Properties predicted by machine learning for known or invented materials:

compound & theory & remark & unrelaxed interfacial separation energy per unit area [J/m2] \\
\hline
crystalline MnTiN$_{2}$/a-HfO$_{2}$ gate stack & ML-r²SCAN & a learned potential made the glass & 1.78 \\
PbSb/a-Al$_{2}$O$_{3}$ gate stack & ML-r²SCAN & a learned potential made the glass & 0.24 \\
GaMg on amorphous SiO2 & ML-r²SCAN & a learned potential made the glass & 0.94 \\
largely disordered AlBa/a-Al$_{2}$O$_{3}$ gate stack, interfacial oxygen 4.5 nm⁻² & ML-r²SCAN & a learned potential made the glass & 2.21 \\
Ag$_{3}$Pt/a-Al$_{2}$O$_{3}$ gate stack & ML-r²SCAN & a learned potential made the glass & 0.70 \\
Sb/a-Al$_{2}$O$_{3}$ gate stack & ML-r²SCAN & a learned potential made the glass & 0.23 \\
crystalline Ni$_{3}$Mg/a-HfSiO$_{4}$ gate stack & ML-r²SCAN & a learned potential made the glass & 1.69 \\
crystalline Hf3Al on amorphous Al2O3 with 4.5 O/nm² between them & ML-r²SCAN & a learned potential made the glass & 2.83 \\
crystalline Zr$_{3}$Nb/a-Al$_{2}$O$_{3}$ gate stack, interfacial oxygen 7 nm⁻² & ML-r²SCAN & a learned potential made the glass & 2.33 \\
crystalline Pt$_{3}$Hf/a-Al$_{2}$O$_{3}$ gate stack & ML-r²SCAN & a learned potential made the glass & 2.54 \\
crystalline TcW/a-HfSiO$_{4}$ gate stack, interfacial oxygen 7 nm⁻² & ML-r²SCAN & a learned potential made the glass & 1.30 \\
CdHf/a-HfO$_{2}$ gate stack, interfacial oxygen 2 nm⁻² & ML-r²SCAN & a learned potential made the glass & 3.10 \\
crystalline TiN on amorphous HfSiO4 with 2 O/nm² between them & ML-r²SCAN & a learned potential made the glass & 2.12 \\
Tl$_{3}$Lu/a-ZrO$_{2}$ gate stack & ML-r²SCAN & a learned potential made the glass & 1.78 \\
AuCo/a-ZrO$_{2}$ gate stack, interfacial oxygen 7 nm⁻² & ML-r²SCAN & a learned potential made the glass & 2.56 \\
largely disordered LaAl/a-HfO$_{2}$ gate stack, interfacial oxygen 7 nm⁻² & ML-r²SCAN & a learned potential made the glass & 3.24 \\
SrPd3 on amorphous HfO2 & ML-r²SCAN & a learned potential made the glass & 2.11 \\
crystalline Nb$_{3}$Zr/a-HfO$_{2}$ gate stack & ML-r²SCAN & a learned potential made the glass & 3.16 \\
Be$_{3}$Ru/a-Al$_{2}$O$_{3}$ gate stack & ML-r²SCAN & a learned potential made the glass & 2.98 \\
Mo3Sn on amorphous ZrO2 & ML-r²SCAN & a learned potential made the glass & 1.05 \\
Pd$_{3}$Ni/a-HfSiO$_{4}$ gate stack, interfacial oxygen 2 nm⁻² & ML-r²SCAN & a learned potential made the glass & 1.16 \\
crystalline NbZrN2 on amorphous ZrO2 with 2 O/nm² between them & ML-r²SCAN & a learned potential made the glass & 4.35 \\
largely disordered La$_{3}$Ru/a-Al$_{2}$O$_{3}$ gate stack, interfacial oxygen 2 nm⁻² & ML-r²SCAN & a learned potential made the glass & 3.56 \\
largely disordered Ir$_{3}$Zr/a-Al$_{2}$O$_{3}$ gate stack, interfacial oxygen 4.5 nm⁻² & ML-r²SCAN & a learned potential made the glass & 3.10 \\
largely disordered Tl$_{3}$Hf/a-HfO$_{2}$ gate stack & ML-r²SCAN & a learned potential made the glass & 1.60 \\
CdGa on amorphous Al2O3 with 7 O/nm² between them & ML-r²SCAN & a learned potential made the glass & 2.87 \\
crystalline IrY/a-ZrO$_{2}$ gate stack & ML-r²SCAN & a learned potential made the glass & 4.30 \\
crystalline Nb$_{3}$TiN$_{4}$/a-HfO$_{2}$ gate stack & ML-r²SCAN & a learned potential made the glass & 1.95 \\
CdRh/a-HfO$_{2}$ gate stack, interfacial oxygen 2 nm⁻² & ML-r²SCAN & a learned potential made the glass & 2.03 \\
crystalline PbBeN$_{2}$/a-HfO$_{2}$ gate stack, interfacial oxygen 4.5 nm⁻² & ML-r²SCAN & a learned potential made the glass & 3.22 \\
crystalline TiPd/a-ZrO$_{2}$ gate stack, interfacial oxygen 7 nm⁻² & ML-r²SCAN & a learned potential made the glass & 4.15 \\
crystalline MoRuN$_{2}$/a-HfSiO$_{4}$ gate stack, interfacial oxygen 2 nm⁻² & ML-r²SCAN & a learned potential made the glass & 1.79 \\